Predictions of a model fitted to DFT for possibly hypothetical materials (not calculations).

When Mn6O5F7 [#5] is calculated with ML-r2SCAN+U, the plasma frequency is 0.85 eV.
We ran ML-r²SCAN on InSn6Pd3Pt2Au2 [C2/m] and found that its plasma frequency is 5.06 eV.
When CoNi3Ge2 [P-3m1] is calculated with ML-r²SCAN, the plasma frequency is 4.01 eV.
We ran ML-r²SCAN on the Sr-In-Sn compound Sr5In2Sn [#140] and found that its plasma frequency is 1.79 eV.
We ran ML-r²SCAN on Mg12ZnGe2Au [P-1] and found that its plasma frequency is 4.45 eV.
When the V-Fe-Pt compound VFe4Pt [#216] is calculated with ML-r²SCAN, the plasma frequency is 3.50 eV.
When CaMgGa3 [R3m] is calculated with ML-r²SCAN, the plasma frequency is 4.73 eV.
We ran ML-r²SCAN on the La-Y-Ir compound La2Y3Ir2 [#12] and found that its plasma frequency is 2.52 eV.
When the Zr-Al-Ga compound ZrAlGa [#74] is calculated with ML-r²SCAN, the plasma frequency is 2.08 eV.
We ran ML-r²SCAN on SrCu3As2 (strontium copper arsenide) [#12] and found that its plasma frequency is 3.00 eV.
When Ho4BeCu6BPt6 [R-3m] is calculated with ML-r²SCAN, the plasma frequency is 3.38 eV.
We ran ML-r2SCAN+rVV10 on BaZr2Sn2Po2Pt2 [#65] and found that its plasma frequency is 2.62 eV.
We ran ML-r²SCAN on the Ba-Co-In compound Ba3Co3In2 [#63] and found that its plasma frequency is 1.65 eV.
We ran ML-r²SCAN on CoTi2NbS6 [R-3] and found that its plasma frequency is 1.87 eV.
When the Ca-Cu-Ag compound Ca6Cu2Ag [#71] is calculated with ML-r²SCAN, the plasma frequency is 2.68 eV.
We ran ML-r²SCAN on RhPdCu3 [Cm] and found that its plasma frequency is 4.09 eV.
When the Sr-Co-Au compound Sr3CoAu2 [#65] is calculated with ML-r²SCAN, the plasma frequency is 3.06 eV.
When the Mg-Ir-Au compound Mg8Ir2Au [#12] is calculated with ML-r²SCAN, the plasma frequency is 4.60 eV.
When La7Hf7Ga7FePt10Rh [P1] is calculated with ML-r²SCAN, the plasma frequency is 1.87 eV.
When KCuCrSe3 (potassium copper chromium selenide) [#11] is calculated with ML-r²SCAN, the plasma frequency is 1.68 eV.
When MgRuO3 (magnesium ruthenium oxide) [#62] is calculated with ML-r²SCAN, the plasma frequency is 2.17 eV.
When LaNi4P3 (lanthanum nickel phosphide) [#123] is calculated with ML-r²SCAN, the plasma frequency is 4.70 eV.
When NiSn2Te3 (nickel tin telluride) [#123] is calculated with ML-r2SCAN+rVV10, the plasma frequency is 3.54 eV.
We ran ML-r²SCAN on the Ta-Cr-Ga compound Ta6CrGa2 [#189] and found that its plasma frequency is 3.26 eV.
When the Hf-Mn-Ga compound Hf2Mn2Ga [#127] is calculated with ML-r²SCAN, the plasma frequency is 3.24 eV.
We ran ML-r2SCAN, from the Fermi surface on HfHgB (hafnium mercury boride) [#164] and found that its mean plasma frequency is 4.55 eV.
When the Mg-Cu-Pt compound Mg8Cu2Pt [#12] is calculated with ML-r²SCAN, the plasma frequency is 6.13 eV.
We ran ML-r²SCAN on the La-Ir-Cu compound La2IrCu [#38] and found that its plasma frequency is 4.11 eV.
We ran ML-r²SCAN on VCa5Ga [P4/mmm] and found that its plasma frequency is 1.81 eV.
When the La-Zn-Ga compound La6ZnGa5 [#71] is calculated with ML-r²SCAN, the plasma frequency is 2.98 eV.
We ran ML-r²SCAN on the Mn-Pb-Sn compound Mn10Pb3Sn3 [#148] and found that its plasma frequency is 2.47 eV.
When Y3RhZn3Si2 (yttrium rhodium zinc silicide) [#189] is calculated with ML-r²SCAN, the plasma frequency is 3.01 eV.